# A fitted model's guesses for materials that may not exist (not calculations)

tetragonal SnCaO2Se (P4mm) by ML-HSE06 => electronic permittivity 4.8
cubic TbAgS2 (Fd-3m), (100) surface by ML-r2SCAN (remark: 4f levels left out) => ionization potential 5.1 eV
SnZr on amorphous Al2O3 with 2 O/nm² between them by ML-r2SCAN (remark: a learned potential made the glass; this method failed a lab check) => effective work function 4.0 eV
orthorhombic VLiRb2S4 (Fddd), paired Li-on-V and V-on-Li antisites, charge: 0 by ML-r2SCAN+rVV10 => energy to exchange two nearby atoms 2.5 eV
hexagonal Ni3C (nickel carbide) (P6_322) by ML-r2SCAN (remark: without LO-TO splitting) => top optical phonon 649 cm⁻¹
amorphous SiPMgOx (Si:P:Mg = 84:10:6) by ML-r2SCAN+rVV10 (remark: a learned potential made the glass) => density 2.3 g/cm³
In0.5625Ga0.4375As/CdSe on GaSb(001) by ML-HSE06+SOC (remark: this method failed a lab check) => hole barrier from the first layer into the second 0.9 eV
trigonal YNa2O2F (P-3m1) by ML-r2SCAN (remark: without LO-TO splitting) => top optical phonon 507 cm⁻¹
amorphous WNbOx (W:Nb = 90:10) by ML-r2SCAN+rVV10 (remark: a learned potential made the glass) => Young's modulus 40 GPa
Li3Cu4 (R-3m) by ML-r2SCAN => bulk modulus 67 GPa
ZnAl2Te4 (I-42m) by ML-r2SCAN+rVV10 => mean linear thermal expansion at 300 K 8 ppm/K
MgAg5 (P6/mmm), Ag and Mg on each other's sites, charge: 0 by ML-r2SCAN => energy to exchange two nearby atoms 0.4 eV
orthorhombic ScAgBaS3 (Cmcm) by ML-r2SCAN => mean linear thermal expansion at 300 K 16 ppm/K
Ni2MnF6 (P-31m), at 300 K by ML-r2SCAN+U => isotopically pure lattice thermal conductivity 8 W/(m K)
DyUO4Cl (C2/m) by ML-r2SCAN => shear modulus 36 GPa
hexagonal PdTe4 (P6_3/mmc) by ML-r2SCAN => resistivity at 300 K 41 μΩ cm
orthorhombic Mg3V2As2PbO14 (Immm), Mg vacancy migration, ion charge: 2, path: the easiest by ML-r2SCAN on a learned potential's paths => migration barrier 1.8 eV
orthorhombic InBiTe (Pnma), paired In-on-Te and Te-on-In antisites, charge: 0 by ML-r2SCAN+rVV10 => energy to exchange two nearby atoms 2.0 eV
GaHf3N4 (Pm-3m), (210) surface by ML-r2SCAN => work function 3.0 eV
tetragonal V7Mn2Si3 (I4/mmm), (100) surface by ML-r2SCAN => work function 4.3 eV
Hf-terminated orthorhombic perovskite-type SrHfO3(010)/Sb(0001) interface by ML-r2SCAN+rVV10 with HSE06 band edges => electron barrier 3.4 eV
monoclinic Hf2CrMg3N6 (C2/m) by ML-r2SCAN => shear modulus 137 GPa
β-Ga2O3/β-Al1.25Ga0.75O3 on β-AlIn0.5Ga0.5O3(−201) by an ML model of a dielectric-dependent hybrid+SOC (remark: this method failed a lab check) => hole barrier from the first layer into the second 0.3 eV
amorphous In36Sn32Al32 oxide by ML-r2SCAN (remark: a learned potential made the glass) => static dielectric constant 13